# A fitted model's guesses for materials that may not exist (not first-principles results)

With ML-r2SCAN with HSE06 band edges, we obtain for O vacancy in Sc2Sn3TeO12 [Cmmm] (in the growth that favours it most) (remark: further charges may be stable) an energy of defect formation with the Fermi level at the gap centre of 1.53 eV.
Calculations on Ag₂Fe₂Ga₂S₃Se₄ [P2₁] with ML-r2SCAN meta-GGA yield a high-frequency dielectric constant ε∞ (r2SCAN) of 8.3.
Calculations on amorphous La42Zr43Hf15 oxide with ML-r2SCAN+rVV10 (remark: a learned potential made the glass) yield a tensile modulus of 109 GPa.
With ML-HSE06+D3, we obtain for AgGa₂P₄Sb [I4̄2m] a predicted energy gap of 1.13 eV.
With ML-r2SCAN meta-GGA, we obtain for amorphous lanthanum tantalum hafnium oxide (La₀.₅₂Ta₀.₄₂Hf₀.₀₆O₁.₉₅) (remark: a learned potential made the glass) a dielectric constant κ (static) of 21.4.
Calculations on the crystalline HfRhC₂–a-Al₂O₃ interface, with 2 O/nm² at the interface with ML-r2SCAN meta-GGA (remark: a learned potential made the glass) yield an unrelaxed work of separation of 2.95 J/m².
With ML-r2SCAN+U, we obtain for the (311̄) O₁₄P₂Rh₂V₂W surface [Cc] (from the bulk band edges) an IP of 6.09 eV.
With ML-r2SCAN+rVV10 with HSE06 band edges, we obtain for monolayer HfS2 on Cu(110) (remark: this method failed a lab check) a ΦBn of 0.27 eV.
Calculations on monoclinic NbAs₂(101̄)/cubic RbCaF₃(110) with ML-r2SCAN+rVV10 (remark: this method failed a lab check) yield an interface separation energy of 0.58 J/m².
With ML-r2SCAN meta-GGA, we obtain for Na2SiIrO6 [I41/amd] a shear modulus of 61 GPa.
Calculations on MnPt4Mo3 [P4/mmm] with ML-r2SCAN meta-GGA yield a predicted energy gap of 0.00 eV.
With ML-r2SCAN+rVV10, we obtain for hexagonal MoC(101̄0)/orthorhombic Ca₃GeO(110) (remark: this method failed a lab check) an interface separation energy of 2.14 J/m².
With ML-HSE06 hybrid DFT, we obtain for a lithium-for-zinc substitution (Li_{Zn}) in zinc silicon nitride [Pna2₁] (remark: further charges may be stable) a (0/−) thermodynamic transition level above the valence band edge of 0.51 eV.
With ML-r2SCAN+U+rVV10, we obtain for Br₄CrNa [P2/m] a hole eff. mass of 2.12 mₑ.
With ML-r2SCAN meta-GGA, we obtain for Nb₄NiRh [P4/mmm] an incompressibility of 205 GPa.
Calculations on crystalline Zn on amorphous Al2O3 with ML-r2SCAN meta-GGA (remark: a learned potential made the glass) yield an unrelaxed work of separation of 0.62 J/m².